Learned estimates of DFT results for possibly hypothetical materials:

When Co3Nb4 in P6/mmm is calculated with ML-DFT (r2SCAN), the unscreened plasma frequency is 3.4 eV.
We ran ML-DFT (r2SCAN) on Ga3FeO6 in R32 and found that its incompressibility is 221 GPa.
When a GaP0.875As0.125/Ga0.75Al0.25As heterostructure (substrate: Hg0.0625Mg0.9375S(110)) is calculated with ML-HSE06+SOC (remark: this method failed a lab check), the E_v(GaAs0.125P0.875) - E_v(Al0.25Ga0.75As) is -0.2 eV.
When a neutral vacant strontium site in Sr4Sb2O in I4mm (Sr-rich growth conditions) is calculated with ML-r²SCAN+rVV10, the E_f is 3.8 eV.
We ran ML-HSE06+D3 on ordered Sn0.2Ge0.8Te in Cm and found that its predicted energy band gap is 0.5 eV.
We ran ML-DFT (r2SCAN) on Sn2InBiS5 in Cmc21 and found that its r2SCAN high-frequency relative permittivity is 10.
When Ni2Mn3Sb10Se20 in P63/mcm is calculated with ML-rev-vdW-DF2, the predicted energy band gap is 0.0 eV.
We ran ML-hybrid DFT (HSE06) on BiAs3O6 in Pnnm and found that its predicted energy band gap is 4.0 eV.
When AgNaF2 in P-1 is calculated with ML-r²SCAN+rVV10, the modulus of rigidity (G) is 18 GPa.
We ran ML-DFT (r2SCAN) on the (0001) surface of InO2 in P-31m and found that its ionization potential is 7.6 eV.
We ran ML-r²SCAN with hybrid band edges on the GaN/a-Zr0.9Sc0.1O1.42N0.35 interface (remark: a learned potential made the glass; this method failed a lab check) and found that its conduction band offset (Zr0.9Sc0.1O1.42N0.35 relative to GaN) is 0.9 eV.
We ran ML-hybrid DFT (HSE06) on the (10-11) surface of Gd2GeAt2 in P-3m1 (from the bulk band edges) and found that its ionization potential is 4.5 eV.
We ran ML-hybrid DFT (HSE06) on amorphous Si56Mg44 oxynitride with 39% N (remark: a learned potential made the glass) and found that its predicted electronic gap counting tail states is 4.1 eV.
We ran ML-DFT (r2SCAN) on PtGa2 deposited on ZnO(10-10) and found that its interface energy is 0.9 J/m².
We ran ML-r²SCAN+rVV10 with HSE06 band edges on NaTlO2(10-14) grown on AlInN2(010) [wurtzite (10-10)] and found that its E_v(NaTlO2) - E_v(AlInN2) is -1.2 eV.
When a neutral vacant sulfur site in Bi2OS2 in P4/nmm (S-rich growth conditions) is calculated with ML-r²SCAN+rVV10, the E_f is 1.9 eV.
When Sb2S3(100) grown on SnO2(110) is calculated with ML-r²SCAN+rVV10 with HSE06 band edges, the E_v(Sb2S3) - E_v(SnO2) is 2.4 eV.
When AgLaTe2 in P-421m is calculated with ML-r²SCAN+rVV10, the predicted energy band gap is 1.3 eV.
We ran an ML model of a dielectric-dependent hybrid+SOC on a BaTi0.5Hf0.5O3/LaLu0.75Al0.25O3 heterostructure (substrate: SrHfO3(001)) (remark: this method failed a lab check) and found that its E_c(LaAl0.25Lu0.75O3) - E_c(BaHf0.5Ti0.5O3) is 2.7 eV.
We ran ML-DFT (r2SCAN) on Rh6Mg5Ge in Cmmm and found that its incompressibility is 144 GPa.
We ran ML-r²SCAN+rVV10 on C19H15FeNO3 in P-1 and found that its effective mass of a hole (m*_h) is 28 m0.
When BaTeO2 in P-421m is calculated with ML-r²SCAN and r²SCAN+rVV10, the optical dielectric constant is 4.6.
We ran ML-r²SCAN+rVV10 on Mg2YAs3O8 in P21 and found that its incompressibility is 62 GPa.
When FeAl14Ta6Mg in Amm2 is calculated with ML-DFT (r2SCAN), the unscreened plasma frequency is 2.3 eV.
When CuTi2SbO6 in R3 is calculated with ML-hybrid DFT (HSE06), the predicted energy band gap is 2.0 eV.
We ran ML-r²SCAN with HSE06 band edges on Nb on Zr's site in Ca2ZrTiSi2O10 in P-1 (remark: further charges may be stable) and found that its ε(0/+) − E_v is 4.0 eV.
When the (100) Au4Y3Ge4 surface in Immm is calculated with ML-DFT (r2SCAN), the electron work function is 4.2 eV.
When W76Si24 glass is calculated with ML-DFT (r2SCAN) (remark: a learned potential made the glass; the modulus is about 15% above a fully relaxed glass's), the modulus of elasticity in tension is 234 GPa.
When arsenic at the aluminum position in AlLaO3 in R-3c is calculated with ML-hybrid DFT (HSE06) (remark: further charges may be stable), the ε(0/+) − E_v is 3.1 eV.
When BiTi2BaAs in P-3m1 is calculated with ML-DFT (r2SCAN), the unscreened plasma frequency is 1.6 eV.
We ran ML-HSE06+SOC on a MgS/Ga0.625In0.375As heterostructure (substrate: InP(001)) (remark: this method failed a lab check) and found that its E_v(MgS) - E_v(In0.375Ga0.625As) is -2.2 eV.
We ran ML-RPBE on the (010) Cu2IrMg2 surface in Cmcm and found that its RPBE-calculated nitrogen adsorption energy ΔE_N* is 0.5 eV.